{"compound": "Sc3LuRh8", "space_group": "P63/mcm", "method": "ML-r²SCAN", "ε′(633 nm)": -9.0}
{"compound": "rhombohedral Ni4Pt3Se5", "space_group": "R3, No. 146", "method": "ML-r²SCAN", "smallest eigenvalue of the unscreened plasma frequency tensor [eV]": 2.13}
{"compound": "monoclinic La2MnSi2", "space_group": "C2/m, No. 12", "method": "ML-r²SCAN", "largest intraband plasma frequency [eV]": 0.76}
{"compound": "hexagonal GdAlO3", "space_group": "P6_3/mmc, No. 194", "system": "Al self-interstitial (Al_{i}), growth conditions giving the lowest defect formation energy", "method": "ML-r2SCAN with HSE06 band edges", "remark": "further charges may be stable", "formation energy at the VBM for charge state -1 [eV]": 11.22}
{"compound": "monoclinic LaMn5C6", "space_group": "C2/m, No. 12", "method": "ML-r²SCAN", "elastic tensor component C13 [GPa]": 110}
{"compound": "tetragonal Sc4AgGa3", "space_group": "P4/mmm, No. 123", "method": "ML-r²SCAN", "elastic tensor component C33 [GPa]": 105}
{"compound": "trigonal KGd(SO4)2", "space_group": "P321, No. 150", "method": "ML-r2SCAN+U", "gap to the next-higher conduction band in the same spin channel [eV]": 0.01}
{"compound": "copper(111) in contact with MnP-structured nickel monosilicide (011)", "method": "ML-r2SCAN+rVV10", "interface distance d_int [angstrom]": 1.68}
{"compound": "tetragonal YLa2Rh2", "space_group": "I4/mmm, No. 139", "method": "ML-r²SCAN", "density ρ [g/cm3]": 7.27}
{"compound": "rhombohedral La4Ti4Ge4P3N", "space_group": "R-3m, No. 166", "method": "ML-r²SCAN", "Debye-averaged speed of sound [km s⁻¹]": 3.46}
{"compound": "rhombohedral Rh2IrBi5", "space_group": "R-3m, No. 166", "method": "ML-r²SCAN", "highest magnetic moment on any atom [Bohr magnetons]": 0.272}
{"compound": "orthorhombic Y5MgNi9Ge3Pt4", "space_group": "Pmmn, No. 59", "method": "ML-r²SCAN", "ratio of bulk modulus to shear modulus": 2.52}
{"compound": "rhombohedral HgCoF2", "space_group": "R-3m, No. 166", "method": "ML-r2SCAN+U", "magnetization [T]": 0.164}
{"compound": "tetragonal YFe4Au", "space_group": "P4/mmm, No. 123", "method": "ML-r²SCAN", "Fermi velocity v_F (rms) [×10⁵ m/s]": 3.78}
{"compound": "Ti5IrPd4", "space_group": "P4/mmm", "method": "ML-r²SCAN", "smallest eigenvalue of the unscreened plasma frequency tensor [eV]": 3.33}
{"compound": "Hf2ZnSi2S8", "space_group": "Ibam", "method": "ML-r²SCAN", "cohesive energy (E_coh) [eV atom⁻¹]": 4.74}
{"compound": "magnesium aluminate (100) on top of boron phosphide (110)", "method": "ML-r2SCAN+rVV10 with HSE06 band edges", "ΔE_c (MgAl2O4 relative to BP) [eV]": 1.29}
{"compound": "monoclinic CsLiScF5", "space_group": "C2/c, No. 15", "method": "ML-r²SCAN", "electron density-of-states effective mass [m0]": 8.1}
{"compound": "monoclinic La(SeO4)F", "space_group": "C2/m, No. 12", "method": "ML-r²SCAN", "vibrational contribution to the free energy at 200 K [meV per atom]": 47.5}
{"compound": "SiMo3Pt3F22", "space_group": "P-1", "method": "ML-r²SCAN", "relative change in magnetic moment per unit volumetric strain, (dM/M)/(dV/V)": 0.04}
{"compound": "tetragonal Mg8InGa3Ag4Te16", "space_group": "I-42m, No. 121", "method": "ML-HSE06+D3", "estimated direct band gap [eV]": 1.97}
{"compound": "non-crystalline ZrSiB (atomic ratio Zr:Si:B = 34:20:46)", "method": "ML-r²SCAN", "remark": "a learned potential made the glass", "mean coordination number ⟨r⟩": 9.9}
{"compound": "tetragonal Ba2Co4Ga3Rh", "space_group": "P-4m2, No. 115", "method": "ML-r²SCAN", "light transmittance τ_v of a 10 nm layer [%]": 28.6}
{"compound": "Cs5NpS6", "space_group": "C2/m", "method": "ML-r²SCAN", "modulus of elasticity in tension [GPa]": 21.6}